Values estimated by a neural network

crystal, space group, system, method, remark, result
La4 O20 Si1 Te4, I4_1/a, -, "ML-r2SCAN, with HSE06's ε∞", -, ε(0) 14
a-B10Fe73Se17, -, -, ML-r2SCAN meta-GGA, a learned potential made the glass, mass density (ρ) 7.0 g cm⁻³
tetragonal GeO2(110)/Rh2Se3(01-12) (R-3c), -, -, ML-r2SCAN+rVV10, this method failed a lab check, W_sep 0.7 J/m2
amorphous Cu65Si18Nb17 oxide, -, -, ML-r2SCAN+rVV10, a learned potential made the glass, mass density (ρ) 4.7 g cm⁻³
Nb1 O7 Sm2 Y1, Pnma, -, ML-r2SCAN meta-GGA, without LO-TO splitting, highest Γ-point phonon frequency 812 cm-1
stack with a mixed oxide of tellurium (75%) and lanthanum (25%) between amorphous SiO2 and amorphous HfO2, -, -, ML-r2SCAN meta-GGA, a learned potential made the glass; this method failed a lab check; the HfO2 is largely crystalline, gate threshold voltage shift -0.73 V
Cd2 Mg1 Mn3 Se9, Cmcm, -, ML-r2SCAN+U, -, estimated bandgap 0.0 eV
amorphous Si82Ca10Al8 oxynitride with 12% N, -, -, ML-r2SCAN with HSE06's shift, a learned potential made the glass; this method failed a lab check, estimated Tauc optical gap 6.2 eV
Ag1 F4 O1 Ru1, P-1, -, ML-r2SCAN+U, without LO-TO splitting, highest Γ-point phonon frequency 744 cm-1
Ag1 Cd1 Pr1, P6_3mc, -, ML-r2SCAN meta-GGA, -, modulus of elasticity in shear 20 GPa
Hf2 O1 S3, P2_1/m, "Cl incorporated on the S sublattice, under the most favorable growth conditions for the defect", ML-r2SCAN with HSE06 band edges, further charges may be stable, formation energy (EF = Eg/2) -0.4 eV
"Nb3Si gate electrode on a-Al2O3, with 4.5 interfacial O atoms per nm²", -, -, ML-r2SCAN meta-GGA, a learned potential made the glass, unrelaxed W_sep 2.4 J/m2
a-Ba0.58Ta0.37Bi0.05O1.58, -, -, ML-r2SCAN+rVV10, a learned potential made the glass, elastic modulus 47 GPa
Te2Zr2Hg2C3, R-3m, (0001) surface, "ML-BEEF-vdW, on RPBE's structures", -, BEEF-vdW oxygen adsorption energy E_ads 2.1 eV
Zr3Si2 contact on Ge(100), -, -, ML-r2SCAN meta-GGA, -, interface energy per unit area 0.4 J/m2
Hf(0001) bonded to WO3(−101) (monoclinic tungsten trioxide structure), -, -, ML-r2SCAN+rVV10, this method failed a lab check, W_sep 3.4 J/m2